{"formula": "YAu deposited on In2AsP (001)", "xc": "ML-r2SCAN with HSE06 band edges", "remark": "this method failed a lab check", "electron barrier [eV]": -0.35}
{"formula": "V3Sb deposited on β-Ga2O3 (001)", "xc": "ML-r2SCAN with HSE06 band edges", "remark": "this method failed a lab check", "electron barrier [eV]": 0.11}
{"formula": "Ca2In deposited on AlGaN2 (0001)", "xc": "ML-r2SCAN with HSE06 band edges", "remark": "this method failed a lab check", "electron barrier [eV]": 1.46}
{"formula": "YCu2 on H-terminated diamond(001)", "xc": "ML-r2SCAN with HSE06 band edges", "remark": "this method failed a lab check", "electron barrier [eV]": 3.42}
{"formula": "Hf2Ga on AlGaN2(0001)", "xc": "ML-r2SCAN with HSE06 band edges", "remark": "this method failed a lab check", "electron barrier [eV]": 0.72}
{"formula": "YSb on β-Ga2O3(001)", "xc": "ML-r2SCAN with HSE06 band edges", "remark": "this method failed a lab check", "electron barrier [eV]": 0.03}
{"formula": "HfNi2Ga deposited on β-Ga2O3 (010)", "xc": "ML-r2SCAN with HSE06 band edges", "remark": "this method failed a lab check", "electron barrier [eV]": 0.22}
{"formula": "PdH deposited on InAlAs2 (110)", "xc": "ML-r2SCAN with HSE06 band edges", "remark": "this method failed a lab check", "electron barrier [eV]": 0.58}
{"formula": "ScB2 deposited on GaN (000-1)", "xc": "ML-r2SCAN with HSE06 band edges", "remark": "this method failed a lab check", "electron barrier [eV]": -0.38}
{"formula": "BaGe deposited on 4H-SiC (0001)", "xc": "ML-r2SCAN with HSE06 band edges", "remark": "this method failed a lab check", "electron barrier [eV]": 0.85}
{"formula": "Sc2Pt deposited on ZnO (0001)", "xc": "ML-r2SCAN with HSE06 band edges", "remark": "this method failed a lab check", "electron barrier [eV]": -0.40}
{"formula": "FeCo2Ga on N-terminated diamond(110)", "xc": "ML-r2SCAN with HSE06 band edges", "remark": "this method failed a lab check", "electron barrier [eV]": 2.49}
{"formula": "V4As3 deposited on Si (001)", "xc": "ML-r2SCAN with HSE06 band edges", "remark": "this method failed a lab check", "electron barrier [eV]": 0.54}
{"formula": "Pt2Si deposited on AlGaN2 (0001)", "xc": "ML-r2SCAN with HSE06 band edges", "remark": "this method failed a lab check", "electron barrier [eV]": 1.88}
{"formula": "TiIr deposited on O-terminated diamond (001)", "xc": "ML-r2SCAN with HSE06 band edges", "remark": "this method failed a lab check", "electron barrier [eV]": 3.23}
{"formula": "Mo2S3 deposited on 4H-SiC (0001)", "xc": "ML-r2SCAN with HSE06 band edges", "remark": "this method failed a lab check", "electron barrier [eV]": 0.64}
{"formula": "ErS deposited on ZnS (110)", "xc": "ML-r2SCAN with HSE06 band edges", "remark": "this method failed a lab check; 4f levels left out", "electron barrier [eV]": 1.04}
{"formula": "PdAs2 deposited on AlAs (001)", "xc": "ML-r2SCAN with HSE06 band edges", "remark": "this method failed a lab check", "electron barrier [eV]": 1.09}
{"formula": "ScIr2 deposited on ZnTe (001)", "xc": "ML-r2SCAN with HSE06 band edges", "remark": "this method failed a lab check", "electron barrier [eV]": 1.04}
{"formula": "Nb3Sn deposited on InAlP2 (001)", "xc": "ML-r2SCAN with HSE06 band edges", "remark": "this method failed a lab check", "electron barrier [eV]": 1.04}
{"formula": "ZrOs2 deposited on H-terminated diamond (001)", "xc": "ML-r2SCAN with HSE06 band edges", "remark": "this method failed a lab check", "electron barrier [eV]": 3.75}
{"formula": "PdSn4 deposited on SiGe (110)", "xc": "ML-r2SCAN with HSE06 band edges", "remark": "this method failed a lab check", "electron barrier [eV]": 0.84}
{"formula": "Ru2Si deposited on β-Ga2O3 (100)", "xc": "ML-r2SCAN with HSE06 band edges", "remark": "this method failed a lab check", "electron barrier [eV]": 0.42}
{"formula": "ZrGa deposited on InAlAs2 (110)", "xc": "ML-r2SCAN with HSE06 band edges", "remark": "this method failed a lab check", "electron barrier [eV]": 0.38}
{"formula": "ZrNi3 deposited on 3C-SiC (110)", "xc": "ML-r2SCAN with HSE06 band edges", "remark": "this method failed a lab check", "electron barrier [eV]": 0.62}
{"formula": "VAu2 deposited on AlN (000-1)", "xc": "ML-r2SCAN with HSE06 band edges", "remark": "this method failed a lab check", "electron barrier [eV]": 2.87}
{"formula": "CaGe2 deposited on AlGaN2 (000-1)", "xc": "ML-r2SCAN with HSE06 band edges", "remark": "this method failed a lab check", "electron barrier [eV]": 2.51}
{"formula": "ScZn on Cd2SeTe(110)", "xc": "ML-r2SCAN with HSE06 band edges", "remark": "this method failed a lab check", "electron barrier [eV]": -0.34}
{"formula": "MgGa2 deposited on 4H-SiC (000-1)", "xc": "ML-r2SCAN with HSE06 band edges", "remark": "this method failed a lab check", "electron barrier [eV]": 1.78}
{"formula": "TiSb2 on GaN(000-1)", "xc": "ML-r2SCAN with HSE06 band edges", "remark": "this method failed a lab check", "electron barrier [eV]": 0.49}
{"formula": "Ti2Ga3 deposited on AlGaN2 (000-1)", "xc": "ML-r2SCAN with HSE06 band edges", "remark": "this method failed a lab check", "electron barrier [eV]": 1.66}
{"formula": "NbGe2 deposited on N-terminated diamond (001)", "xc": "ML-r2SCAN with HSE06 band edges", "remark": "this method failed a lab check", "electron barrier [eV]": 3.25}